Estimated by a model fitted to DFT

- tetragonal CuInS2(110) deposited on cubic Li2S(110): ML-r2SCAN+rVV10 work of separation 1.2 J/m²
- orthorhombic Y4C5(100) deposited on chalcopyrite MgGeP2(100): ML-r2SCAN+rVV10 (remark: this method failed a lab check: work of separation) work of separation 1.4 J/m²
- orthorhombic Pd3S(001) deposited on rhombohedral CdCN2(01-12): ML-r2SCAN+rVV10 (remark: this method failed a lab check: work of separation) work of separation 1.2 J/m²
- R-3 Mo3Te4(10-11) on P3121 GeO2(01-11): ML-r2SCAN+rVV10 (remark: this method failed a lab check: work of separation) work of separation 1.1 J/m²
- trigonal Co2AlSi2(0001) deposited on TiSi2(021) [Cmcm]: ML-r2SCAN+rVV10 work of separation 2.8 J/m²
- tetragonal SrHBr(001) deposited on orthorhombic OsP2(101): ML-r2SCAN+rVV10 work of separation 0.5 J/m²
- D03 Fe3Al(110) deposited on cubic Li2Te(111): ML-r2SCAN+rVV10 (remark: this method failed a lab check: work of separation) work of separation 0.8 J/m²
- Ni(111) on O-ended PtCoO2(0001) (delafossite structure): ML-r2SCAN+rVV10 (remark: this method has passed no lab check, and failed one on pairs that react) work of separation 3.7 J/m²
- I4/mcm Ni2B(110) on Pm-3m BaSnO3(100): ML-r2SCAN+rVV10 (remark: this method failed a lab check: work of separation) work of separation 2.2 J/m²
- Im-3m Na(100) on P4/mmm MnPt(001): ML-r2SCAN+rVV10 work of separation 1.7 J/m²
- P63/mmc Ti3Al(0001) on P63/mmc Nb2GaC(0001): ML-r2SCAN+rVV10 work of separation 4.8 J/m²
- tetragonal Hf3Si2(110) deposited on monoclinic TaS3(10-1): ML-r2SCAN+rVV10 work of separation 3.2 J/m²
- P63/mmc MgMoN2(10-12) on F-43m ZnSe(100): ML-r2SCAN+rVV10 work of separation 1 J/m²
- Cmcm YGe(111) on R-3m MgAl2Se4(0001): ML-r2SCAN+rVV10 (remark: this method failed a lab check: work of separation) work of separation 0.4 J/m²
- Pb(001) on PbO(001) (litharge structure): ML-r2SCAN+rVV10 (remark: this method failed a lab check: a work of adhesion's change between two substrates) work of separation 0.4 J/m²
- cubic GaSb(110) deposited on rhombohedral RbDyS2(10-14): ML-r2SCAN+rVV10 work of separation 0.5 J/m²
- Pbam Ru5Si3(100) on R-3m NaTmS2(0001): ML-r2SCAN+rVV10 (remark: this method failed a lab check: work of separation) work of separation 1.2 J/m²
- hexagonal Mo2GaC(0001) deposited on C15 YPt2(111): ML-r2SCAN+rVV10 work of separation 4.5 J/m²
- P21/m ZrSe3(001) on Fdd2 Au2O3(100): ML-r2SCAN+rVV10 work of separation 0.4 J/m²
- tetragonal Nb3Si(110) deposited on hexagonal TiB2(10-11): ML-r2SCAN+rVV10 work of separation 4.6 J/m²
- Pm-3m NbRh3(110) on I41/amd MoB(001): ML-r2SCAN+rVV10 work of separation 4.8 J/m²
- hexagonal V2AlC(0001) deposited on hexagonal MoC(11-20): ML-r2SCAN+rVV10 work of separation 5.9 J/m²
- hexagonal Cr2AlC(10-10) deposited on rhombohedral RbLuO2(10-14): ML-r2SCAN+rVV10 (remark: this method failed a lab check: work of separation) work of separation 0.7 J/m²
- rhombohedral Bi(01-12) deposited on C15 PrMg2(110): ML-r2SCAN+rVV10 work of separation 1.7 J/m²